ML-r2SCAN with HSE06 band edges predicts that O vacancy in Sn6Ge3S6O26 (space group Pnma) (remark: further charges may be stable) has a (0/-) defect level above the top of the valence band of 2.99 eV.

ML-r2SCAN with HSE06 band edges predicts that Mg substituting for Al in AlInN$_{2}$ (space group Pna2$_{1}$) (remark: further charges may be stable) has a (0/-) defect level above the top of the valence band of 0.67 eV.

ML-r2SCAN+rVV10 with HSE06 band edges predicts that Tm on W's site in WMoSe4 (space group P-6m2) (remark: further charges may be stable; 4f levels left out) has a (0/-) defect level above the top of the valence band of 0.28 eV.

ML-DFT-HSE06 gives a vacant La site in Zr$_{3}$La$_{4}$O$_{12}$ (space group P1) (remark: further charges may be stable) a (0/-) defect level above the top of the valence band of 1.60 eV.